Estimated by a model fitted to DFT

| Crystal | Symmetry | Case | Functional | Result |
|---|---|---|---|---|
| polar orthorhombic HfO2 | - | I atom occupying an O site paired with O substituting for Hf | ML-HSE06 | fixed-charge binding energy (q = +1) 2.35 eV |
| bixbyite In2O3 | Ia-3 | K substituting for In beside Ga replacing an In atom | ML-predicted HSE06 | binding energy (positive if they attract) (Ga_In(0) + K_In(+2) → Ga_In–K_In(+2)) 0.71 eV |
| zinc-blende GaAs | - | Be_i interstitial beside a Nb_Ga substitution | ML-estimated HSE06 | binding energy, neutral complex from neutral partners 0.59 eV |
| wurtzite AlN | P63mc | one Mn atom in an interstitial position next to I at a site normally held by N | ML-estimated HSE06 | charge-neutral pair binding energy 0.55 eV |
| β-Ga2O3 | - | Re_Ga substitution next to a Li_i interstitial | estimated HSE06 | binding energy (positive if they attract) (Fermi level at the conduction band's bottom) 0.1 eV |
| alpha-Al2O3 | R-3c | C on O's site next to interstitial Cl | ML-estimated HSE06 | binding energy (positive if they attract) (C_O(0) + Cl_i(+1) → C_O–Cl_i(+1)) 2.91 eV |
| HfZrO4 | Pc | substitutional Sc on the Zr site immediately neighbouring Ca on the Hf sublattice, an ordered alloy | ML-predicted HSE06 | defect-pair binding energy for Ca_Hf(0) + Sc_Zr(+1) → Ca_Hf–Sc_Zr(+1) 0.96 eV |
| α-quartz SiO2 | P3221 | H_i defect next to substitutional As on the O site | ML-predicted HSE06 | defect-pair binding energy for As_O(0) + H_i(+1) → As_O–H_i(+1) 1.06 eV |
| silicon | - | Pd_Si-Fe_i complex | ML-predicted HSE06 | neutral-state association energy 0.98 eV |
| monoclinic ZrO2 | - | B_Zr-Fe_i complex | ML-predicted HSE06 | binding energy with pair and constituents neutral 4.18 eV |
| wurtzite GaN | - | nearest-neighbor pair of substitutional zinc on the gallium sublattice and tellurium on the nitrogen site | ML-predicted HSE06 | fixed-charge binding energy for Te_N(+1) + Zn_Ga(-1) → Te_N–Zn_Ga(0) 0.96 eV |
| hexagonal La2O3 | - | vanadium interstitial defect adjacent to interstitial oxygen | ML-estimated HSE | binding energy (positive if they attract) (O_i(-2) + vanadium_i(0) → O_i–vanadium_i(-2)) 0.45 eV |
| 4H-SiC | - | one P atom in place of a host Si atom next to Al substituting for C | ML-HSE06 | E_B (neutral) 3.18 eV |
| zincite (ZnO) | - | P substituting for Zn and S at a site normally held by O side by side | ML-predicted HSE06 | association energy for P_Zn(+3) + S_O(0) → P_Zn–S_O(+3) -0.08 eV |
| InGaZnO4 | P2/m | Sb at a site normally held by Ga and substitutional S on the O site on neighbouring sites, an ordered alloy | ML-HSE06 | reaction energy gain for S_O(+4) + Sb_Ga(+2) → S_O–Sb_Ga(+6) -2.35 eV |
| h-BN | - | Zr replacing a B atom next to an O_i interstitial | ML-estimated HSE06 | fixed-charge binding energy for Zr_B(+1) + O_i(0) → Zr_B–O_i(+1) 1.38 eV |
| 2H-MoS2 | P63/mmc | F replacing a S atom paired with a C interstitial | ML-predicted HSE06 | binding energy when E_F lies at the valence band's top 0.71 eV |
| bromellite (BeO) | - | nearest-neighbour pair of Cu substituting for Be and Ti substituting for Be | surrogate HSE06 | complex binding energy, Cu_Be(-1) + Ti_Be(0) → Cu_Be–Ti_Be(-1) 0.46 eV |
| bixbyite Y2O3 | - | nearest-neighbour configuration of Mn at a site normally held by Y and F at a site normally held by O | ML-predicted HSE06 | binding energy (positive if they attract) (Fermi level at the conduction band's bottom) 0 eV |
| rutile GeO2 | - | W-on-Ge substitution and P at a site normally held by Ge side by side | surrogate HSE06 | binding energy evaluated at the valence band's top -0.39 eV |
| zinc-blende GaSb | - | Sr_Ga-Zr_Ga pair | ML-estimated HSE06 | binding energy (positive if they attract) (Fermi level at the valence band's top) 0.22 eV |
| 2H-WS2 | P63/mmc | Mg on W's site next to interstitial Co | ML-predicted HSE06 | binding energy (positive if they attract) (Mg_W(-1) + Co_i(+1) → Mg_W–Co_i(0)) 1.04 eV |
| rock-salt MgO | - | K at an interstitial site immediately neighbouring one B atom in place of a host Mg atom | estimated HSE06 | Fermi-level-dependent binding energy at the conduction band's bottom 1.9 eV |